Estimates for ideal, clean interfaces

At the ML-predicted r2SCAN+rVV10 level, Pbcn W2C(101) on Fm-3m Rb2PbCl6(111) (remark: this method failed a lab check: work of separation) shows an interface separation energy of 2.59 J m-2. According to ML-predicted r2SCAN+rVV10, hexagonal ZrB$_{2}$ (0001) covered by bcc V (110) has an interface separation energy of 6.69 J m-2.